At the ML-HSE06 + SOC level, the Ga0.875In0.125Sb/Cd0.8125Mg0.1875S0.4375Se0.5625 heterojunction (substrate: InAs(001)) (remark: this method failed a lab check) shows a VBO (In0.125Ga0.875Sb − Cd0.8125Mg0.1875S0.4375Se0.5625) of 1.78 eV. According to ML-HSE06 + SOC, the CdTe0.375S0.625/ZnTe0.875Se0.125 heterojunction (substrate: Zn0.125Cd0.875Se(001)) (remark: this method failed a lab check) has a VBO (CdS0.625Te0.375 − ZnSe0.125Te0.875) of -0.39 eV. At the ML-HSE06 + SOC level, the Ga0.8125Al0.1875Sb/AlSb0.8125As0.1875 heterojunction (substrate: InP(001)) (remark: this method failed a lab check) shows a VBO (Al0.1875Ga0.8125Sb − AlAs0.1875Sb0.8125) of 0.53 eV. According to ML-HSE06 + SOC, the GaSb0.8125As0.1875/magnesium sulfide heterojunction (substrate: InP(001)) (remark: this method failed a lab check) has a VBO (GaAs0.1875Sb0.8125 − MgS) of 2.54 eV. At the ML-HSE06 + SOC level, the Ga0.25In0.75As/gallium antimonide heterojunction (substrate: In0.25Al0.75As(001)) (remark: this method failed a lab check) shows a VBO (In0.75Ga0.25As − GaSb) of -0.81 eV. According to ML-HSE06 + SOC, the Ge0.21875Si0.78125/Ge0.65625Si0.34375 heterojunction (substrate: Ge(110)) (remark: this method failed a lab check) has a VBO (Si0.78125Ge0.21875 − Si0.34375Ge0.65625) of -0.23 eV. At the ML-HSE06 + SOC level, InAs/In0.375Al0.4375Ga0.1875Sb on InP(001) (remark: this method failed a lab check) shows a VBO (InAs − In0.375Al0.4375Ga0.1875Sb) of -0.68 eV. According to ML-HSE06 + SOC, In0.75Al0.1875Ga0.0625As/AlAs0.25Sb0.75 on InAs0.5625Sb0.4375(110) (remark: this method failed a lab check) has a VBO (In0.75Al0.1875Ga0.0625As − AlAs0.25Sb0.75) of -0.10 eV. According to ML-HSE06 + SOC, the Ga0.5625Al0.4375As/gallium arsenide heterojunction (substrate: Al0.125Ga0.875As(001)) (remark: this method failed a lab check) has a VBO (Al0.4375Ga0.5625As − GaAs) of -0.26 eV. According to ML-HSE06 + SOC, the In0.375Al0.625As0.375Sb0.625/Ga0.375Al0.625Sb heterojunction (substrate: InP0.875Sb0.125(001)) (remark: this method failed a lab check) has a VBO (In0.375Al0.625As0.375Sb0.625 − Al0.625Ga0.375Sb) of -0.20 eV. According to ML-HSE06 + SOC, the indium phosphide/In0.6875Al0.1875Ga0.125As0.125P0.875 heterojunction (substrate: InP(001)) (remark: this method failed a lab check) has a VBO (InP − In0.6875Al0.1875Ga0.125As0.125P0.875) of -0.06 eV. According to ML-HSE06 + SOC, the ZnS0.3125Se0.5625Te0.125/AlP0.4375As0.5625 heterojunction (substrate: GaAs(110)) (remark: this method failed a lab check) has a VBO (ZnS0.3125Se0.5625Te0.125 − AlAs0.5625P0.4375) of -0.22 eV. At the ML-HSE06 + SOC level, the Ga0.5In0.5As/In0.625Ga0.375As0.625Sb0.375 heterojunction (substrate: GaAs(001)) (remark: this method failed a lab check) shows a VBO (In0.5Ga0.5As − In0.625Ga0.375As0.625Sb0.375) of -0.59 eV. At the ML-HSE06 + SOC level, the In0.25Ga0.75As0.3125Sb0.6875/Hg0.375Zn0.25Cd0.375S0.75Te0.25 heterojunction (substrate: InAs(001)) (remark: this method failed a lab check) shows a VBO (In0.25Ga0.75As0.3125Sb0.6875 − Hg0.375Zn0.25Cd0.375S0.75Te0.25) of 0.85 eV. At the ML-HSE06 + SOC level, In0.9375Al0.0625As0.875Sb0.125/Al0.75Ga0.25Sb on In0.9Ga0.1As(110) (remark: this method failed a lab check) shows a VBO (In0.9375Al0.0625As0.875Sb0.125 − Al0.75Ga0.25Sb) of -0.25 eV. According to ML-HSE06 + SOC, Si0.96875Ge0.03125/Hg0.0625Zn0.75Cd0.1875S0.25Se0.75 on GaAs(110) (remark: this method failed a lab check) has a VBO (Si0.96875Ge0.03125 − Hg0.0625Zn0.75Cd0.1875S0.25Se0.75) of 0.88 eV. At the ML-HSE06 + SOC level, the CdTe0.3125S0.6875/Al0.75In0.25Sb heterojunction (substrate: GaSb(110)) (remark: this method failed a lab check) shows a VBO (CdS0.6875Te0.3125 − In0.25Al0.75Sb) of -1.18 eV. At the ML-HSE06 + SOC level, the Ga0.8125In0.1875As/aluminum phosphide heterojunction (substrate: Ge(110)) (remark: this method failed a lab check) shows a VBO (In0.1875Ga0.8125As − AlP) of 1.05 eV. At the ML-HSE06 + SOC level, Al0.625Ga0.375Sb/In0.4375Al0.5625Sb on InAs(001) (remark: this method failed a lab check) shows a VBO (Al0.625Ga0.375Sb − In0.4375Al0.5625Sb) of -0.15 eV. At the ML-HSE06 + SOC level, the MgTe0.6875S0.3125/Cd0.75Zn0.25Se heterojunction (substrate: CdSe0.6875Te0.3125(110)) (remark: this method failed a lab check) shows a VBO (MgS0.3125Te0.6875 − Zn0.25Cd0.75Se) of -0.04 eV. At the ML-HSE06 + SOC level, the Cd0.125Zn0.875Se/germanium heterojunction (substrate: Ge(001)) (remark: this method failed a lab check) shows a VBO (Zn0.875Cd0.125Se − Ge) of -1.41 eV. At the ML-HSE06 + SOC level, the In0.25Al0.25Ga0.5As/In0.1875Al0.75Ga0.0625As heterojunction (substrate: In0.375Ga0.625P(001)) (remark: this method failed a lab check) shows a VBO (In0.25Al0.25Ga0.5As − In0.1875Al0.75Ga0.0625As) of 0.31 eV. At the ML-HSE06 + SOC level, the Ga0.6875In0.3125As/Ga0.25Al0.75As heterojunction (substrate: GaAs(001)) (remark: this method failed a lab check) shows a VBO (In0.3125Ga0.6875As − Al0.75Ga0.25As) of 0.56 eV. According to ML-HSE06 + SOC, the In0.25Ga0.75P0.1875Sb0.8125/GaSb0.375As0.625 heterojunction (substrate: GaSb(001)) (remark: this method failed a lab check) has a VBO (In0.25Ga0.75P0.1875Sb0.8125 − GaAs0.625Sb0.375) of 0.00 eV.